Ce(001) on ZrSiO4(100) (zircon structure) was studied in ML-r2SCAN+rVV10 with HSE06 band edges, where its electron barrier equals 1.34 eV.
Al4As2Se3 (Imm2) (temperature: 300) was studied in ML-r2SCAN+rVV10, where its mean lattice thermal conductivity with one isotope of each element at 300 K by the Boltzmann equation in r2SCAN equals 17.1 W/(m K).
silicon (001) contacted by Ca5Au3, with Ag segregation was studied in ML-r²SCAN, where its interface energy equals 0.15 J/m².
Within ML-r²SCAN, germanium in tungsten at 400 K is found to have a free energy of segregation to grain boundaries of -1.52 eV.
Within ML-r²SCAN, monoclinic H10 O4 S4 Si1 (#4) (remark: without LO-TO splitting) is found to have a top optical phonon of 3621 cm-1.
Within ML-r²SCAN, monoclinic Al15 C8 In1 S8 (#5) is found to have a static permittivity of 9.5.
Within ML-r2SCAN+rVV10, orthorhombic Cs2 P16 Si6 Sr15 (110) (#64) is found to have an ionization energy of 2.92 eV.
tantalum arsenide (001) deposited on BaMg2P2 (10-11) was studied in ML-r2SCAN+rVV10 (remark: this method failed a lab check), where its work of separation equals 1.77 J/m².
Within ML-r2SCAN with HSE06 band edges, Pm substituting for Cu in orthorhombic B1 Cu1 Se2 (#33) (at the allowed chemical potentials that minimize its formation energy) (remark: further charges may be stable) is found to have a formation energy with Fermi level in mid gap of 5.22 eV.
Sn2Sc7N6 (P63/mmc) was studied in ML-r2SCAN+rVV10, where its shear modulus equals 107 GPa.
Sr12Cu6As (Im-3) was studied in ML-r²SCAN, where its plasma frequency equals 1.69 eV.
Within ML-r2SCAN+rVV10 with HSE06 band edges, monolayer molybdenum ditelluride on a zinc (0001) electrode (remark: this method failed a lab check) is found to have an electron barrier of 0.49 eV.